# Predictions of a model fitted to DFT for materials that may not exist (not calculations)

When PtPd4Ti12Y2La in C2/m is calculated with ML-r2SCAN, the hydrostatic bulk modulus is 110 GPa.
When YAuZn in P-62m is calculated with ML-r2SCAN, the hydrostatic bulk modulus is 94 GPa.
We ran ML-r2SCAN on Ni4Sn3Si in P21/m and found that its hydrostatic bulk modulus is 127 GPa.
We ran ML-r2SCAN on In2CuAu in P21/m and found that its hydrostatic bulk modulus is 81 GPa.
We ran ML-r2SCAN on Au4HfMg3 in P4/mmm and found that its hydrostatic bulk modulus is 104 GPa.
When TiAg6P2O10 in Cm is calculated with ML-r2SCAN, the hydrostatic bulk modulus is 85 GPa.
When ScSe2 in P-1 is calculated with ML-r2SCAN+rVV10, the hydrostatic bulk modulus is 35 GPa.
When La3Zr2CuF12 in P21/m is calculated with ML-r2SCAN, the hydrostatic bulk modulus is 75 GPa.
We ran ML-r2SCAN on W3Mo4Ga2In3 in P4/mmm and found that its hydrostatic bulk modulus is 154 GPa.
When Au4ZnMg3 in P4/mmm is calculated with ML-r2SCAN, the hydrostatic bulk modulus is 100 GPa.
When Ag2V3TaSe11 in P2_1 is calculated with ML-r2SCAN, the hydrostatic bulk modulus is 29 GPa.
When CrAl3O6 in R-3 is calculated with ML-r2SCAN+U, the hydrostatic bulk modulus is 248 GPa.